All results below come from a machine-learned surrogate that estimates what the named method would give; none is a calculation or measurement. Some random noise has been added.

With ML-HSE06, the binding energy (neutral pair relative to its separate neutral parts, positive if bound) for N at an interstitial site with a single Br atom replacing S as its nearest neighbour in bulk 2H-WS2 is 0.1 eV.
[ML-HSE06] The pairwise binding energy for an extra Na atom between lattice sites paired with the S_i defect at nearest-neighbour distance in LaAlO3 (remark: all defects neutral) is about 3.9 eV.
The predicted segregation energy (negative when the best interface site is more stable than a site inside the semiconductor) for Te on the Ge sublattice sitting between the Sn film and the Ge(111) surface (remark: an idealized interface), using ML-r2SCAN, is -2.03 eV.
[ML-HSE06] The neutral complex binding energy for substitutional Ag on the Si site and Nb substituting for Ge side by side in SiGe (F-43m) is about 1.78 eV.
For an extra Zn atom between lattice sites paired with the Cu-on-Si substitution at nearest-neighbour distance in silicon, the ML-HSE06 neutral binding energy (referenced to the two isolated neutral defects, positive if pairing is favoured) is 2.4 eV.
The short answer is that the ML-r2SCAN+rVV10 separation energy per unit area (after relaxation, impurity kept on the side that minimizes the energy) for a layer of TiN(001) on a substrate of anti-CdI2-type Ta2C(01-11) with a sheet density of 4.8e14 P atoms per cm² sandwiched between them (remark: this method has passed no lab check, and failed one on pairs that react) is about 1.0 J/m².
Here the defect-pair binding energy for one Nb atom in place of a host Ge atom directly beside Se occupying one Ge site in SiGe (remark: all defects neutral) is given by ML-HSE06 as about 1.2 eV.
This section concerns Er3Si5 on Si(110) with one B atom in place of a host Si atom at the interface (remark: an idealized interface), whose interface segregation energy (referenced to the dopant inside the semiconductor, negative if the best interface site attracts it) in ML-r2SCAN is -0.7 eV.
Within ML-HSE06, the binding energy (separated minus paired, all defects neutral) for a pair of adjacent defects in Si (Fd-3m) comprising one Pd atom in an interstitial position and La substituting for Si comes to 2.52 eV.
The table lists the ML-HSE06 neutral-interstitial binding energy for a cluster of four P substituted next to a vacancy in Ge (Fd-3m) after capturing the Na interstitial as 2.70 eV.
We report the ML-HSE06 pair dissociation energy (energy needed to split the neutral pair into isolated neutral defects) for SiC (F-43m) with the Mo_Si substitutional defect sitting right next to the Ni-on-Si substitution as 0.8 eV.
According to ML-HSE06, the neutral binding energy (referenced to the two isolated neutral defects, positive if pairing is favoured) for substitutional Hf on the Si site and interstitial Au in adjacent positions in the silicon lattice equals 2.7 eV.
We report the ML-HSE06 pairwise binding energy for Pd at an interstitial site adjacent to Mn substituting for Si in zircon, ZrSiO4 (remark: all defects neutral) as 4.9 eV.
